Approximate values from a learned model for possibly hypothetical materials:

an ML model of a dielectric-dependent hybrid + spin-orbit coupling predicts that the interface of β-AlGaO₃ with β-Al₁.₅In₀.₂₅Ga₀.₂₅O₃ on β-Al₁.₂₅In₀.₂₅Ga₀.₅O₃(−201) (remark: this method failed a lab check) has an E_c(β-Al₁.₅In₀.₂₅Ga₀.₂₅O₃) - E_c(β-AlGaO₃) of 0.17 eV.

an ML model of a dielectric-dependent hybrid + spin-orbit coupling gives the interface of Sr₀.₅Ba₀.₅TiO₃ with Ba₀.₅Sr₀.₅Zr₀.₂₅Ti₀.₇₅O₃ on LaAlO₃(001) (remark: this method failed a lab check) an E_c(Ba₀.₅Sr₀.₅Zr₀.₂₅Ti₀.₇₅O₃) - E_c(Ba₀.₅Sr₀.₅TiO₃) of -0.04 eV.

an ML model of a dielectric-dependent hybrid + spin-orbit coupling predicts that BiGaO3/SrSnO3 on LSAT(001) (remark: this method failed a lab check) has an E_c(SrSnO₃) - E_c(BiGaO₃) of -0.11 eV.

an ML model of a dielectric-dependent hybrid + spin-orbit coupling predicts that the interface of Ca₀.₅Sr₀.₅ZrO₃ with LaScO₃ on GdScO₃(001) (remark: this method failed a lab check) has an E_c(LaScO₃) - E_c(Sr₀.₅Ca₀.₅ZrO₃) of 0.80 eV.

an ML model of a dielectric-dependent hybrid + spin-orbit coupling predicts that the interface of β-Ga₁.₅In₀.₅O₃ with β-Ga₁.₂₅Al₀.₇₅O₃ on β-Al₀.₅In₀.₅GaO₃(001) (remark: this method failed a lab check) has an E_c(β-Al₀.₇₅Ga₁.₂₅O₃) - E_c(β-In₀.₅Ga₁.₅O₃) of 0.78 eV.

an ML model of a dielectric-dependent hybrid + spin-orbit coupling gives the interface of β-AlGaO₃ with β-AlGa₀.₇₅In₀.₂₅O₃ on β-Al₀.₅Ga₁.₅O₃(001) (remark: this method failed a lab check) an E_c(β-AlIn₀.₂₅Ga₀.₇₅O₃) - E_c(β-AlGaO₃) of -0.41 eV.

an ML model of a dielectric-dependent hybrid + spin-orbit coupling gives the interface of NaNbO₃ with KNb₀.₅Ta₀.₅O₃ on LaGaO₃(001) (remark: this method failed a lab check) an E_c(KTa₀.₅Nb₀.₅O₃) - E_c(NaNbO₃) of -0.09 eV.

an ML model of a dielectric-dependent hybrid + spin-orbit coupling gives the interface of LaGaO₃ with Na₀.₅K₀.₅NbO₃ on LaSc₀.₅Lu₀.₅O₃(001) (remark: this method failed a lab check) an E_c(K₀.₅Na₀.₅NbO₃) - E_c(LaGaO₃) of -2.15 eV.

an ML model of a dielectric-dependent hybrid + spin-orbit coupling predicts that the interface of CaSnO₃ with LaGaO₃ on PbTiO₃(001) (remark: this method failed a lab check) has an E_c(LaGaO₃) - E_c(CaSnO₃) of 1.29 eV.

an ML model of a dielectric-dependent hybrid + spin-orbit coupling gives the interface of Pb₀.₅Sr₀.₅TiO₃ with PbTiO₃ on PrScO₃(001) (remark: this method failed a lab check) an E_c(PbTiO₃) - E_c(Sr₀.₅Pb₀.₅TiO₃) of -0.12 eV.

an ML model of a dielectric-dependent hybrid + spin-orbit coupling gives the interface of KNbO₃ with KSb₀.₅Ta₀.₅O₃ on SrTiO₃(001) (remark: this method failed a lab check) an E_c(KTa₀.₅Sb₀.₅O₃) - E_c(KNbO₃) of 1.97 eV.

an ML model of a dielectric-dependent hybrid + spin-orbit coupling predicts that SrHfO3/SrHf0.5Ti0.5O3 on BiInO3(001) (remark: this method failed a lab check) has an E_c(SrHf₀.₅Ti₀.₅O₃) - E_c(SrHfO₃) of -1.53 eV.

an ML model of a dielectric-dependent hybrid + spin-orbit coupling gives the interface of β-Ga₁.₇₅Al₀.₂₅O₃ with β-Ga₂O₃ on β-Al₁.₂₅In₀.₂₅Ga₀.₅O₃(−201) (remark: this method failed a lab check) an E_c(β-Ga₂O₃) - E_c(β-Al₀.₂₅Ga₁.₇₅O₃) of -0.17 eV.

an ML model of a dielectric-dependent hybrid + spin-orbit coupling predicts that PbTiO3/PbHf0.25Ge0.75O3 on SrSnO3(001) (remark: this method failed a lab check) has an E_c(PbHf₀.₂₅Ge₀.₇₅O₃) - E_c(PbTiO₃) of 0.32 eV.

an ML model of a dielectric-dependent hybrid + spin-orbit coupling gives β-In0.5Ga1.5O3/β-Al0.5In0.25Ga1.25O3 on β-Al0.75Ga1.25O3(010) (remark: this method failed a lab check) an E_c(β-Al₀.₅In₀.₂₅Ga₁.₂₅O₃) - E_c(β-In₀.₅Ga₁.₅O₃) of 0.77 eV.

an ML model of a dielectric-dependent hybrid + spin-orbit coupling gives the interface of SrTi₀.₅Zr₀.₅O₃ with LaYO₃ on K₀.₅Ag₀.₅NbO₃(001) (remark: this method failed a lab check) an E_c(LaYO₃) - E_c(SrZr₀.₅Ti₀.₅O₃) of 2.49 eV.

an ML model of a dielectric-dependent hybrid + spin-orbit coupling gives the interface of Pb₀.₅Ca₀.₅SnO₃ with Pb₀.₅Sr₀.₅TiO₃ on BaSn₀.₅Ge₀.₅O₃(001) (remark: this method failed a lab check) an E_c(Sr₀.₅Pb₀.₅TiO₃) - E_c(Ca₀.₅Pb₀.₅SnO₃) of -0.46 eV.

an ML model of a dielectric-dependent hybrid + spin-orbit coupling gives the interface of AgTaO₃ with BaZrO₃ on GdScO₃(001) (remark: this method failed a lab check) an E_c(BaZrO₃) - E_c(AgTaO₃) of 1.12 eV.

an ML model of a dielectric-dependent hybrid + spin-orbit coupling gives the interface of β-In₀.₅Al₁.₅O₃ with β-Ga₁.₂₅Al₀.₇₅O₃ on β-Al₀.₇₅Ga₁.₂₅O₃(010) (remark: this method failed a lab check) an E_c(β-Al₀.₇₅Ga₁.₂₅O₃) - E_c(β-Al₁.₅In₀.₅O₃) of 0.06 eV.

an ML model of a dielectric-dependent hybrid + spin-orbit coupling gives the interface of β-In₀.₅Al₁.₅O₃ with β-AlGa₀.₇₅In₀.₂₅O₃ on β-Ga₂O₃(001) (remark: this method failed a lab check) an E_c(β-AlIn₀.₂₅Ga₀.₇₅O₃) - E_c(β-Al₁.₅In₀.₅O₃) of -0.26 eV.

an ML model of a dielectric-dependent hybrid + spin-orbit coupling gives CaZr0.75Ti0.25O3/SrSn0.75Ti0.25O3 on La0.5Bi0.5Ga0.75In0.25O3(001) (remark: this method failed a lab check) an E_c(SrSn₀.₇₅Ti₀.₂₅O₃) - E_c(CaZr₀.₇₅Ti₀.₂₅O₃) of 0.15 eV.

an ML model of a dielectric-dependent hybrid + spin-orbit coupling predicts that the interface of Ba₀.₅Ca₀.₅Hf₀.₂₅Ti₀.₇₅O₃ with KNbO₃ on SrZrO₃(001) (remark: this method failed a lab check) has an E_c(KNbO₃) - E_c(Ba₀.₅Ca₀.₅Hf₀.₂₅Ti₀.₇₅O₃) of -0.58 eV.

an ML model of a dielectric-dependent hybrid + spin-orbit coupling gives the interface of PbTi₀.₂₅Hf₀.₇₅O₃ with Sr₀.₅Ba₀.₅TiO₃ on NdGaO₃(001) (remark: this method failed a lab check) an E_c(Ba₀.₅Sr₀.₅TiO₃) - E_c(PbHf₀.₇₅Ti₀.₂₅O₃) of -0.51 eV.

an ML model of a dielectric-dependent hybrid + spin-orbit coupling predicts that the interface of Pb₀.₅Sr₀.₅SnO₃ with LaSc₀.₇₅Ga₀.₂₅O₃ on Ba₀.₅Pb₀.₅Sn₀.₅Ti₀.₅O₃(001) (remark: this method failed a lab check) has an E_c(LaGa₀.₂₅Sc₀.₇₅O₃) - E_c(Sr₀.₅Pb₀.₅SnO₃) of 2.62 eV.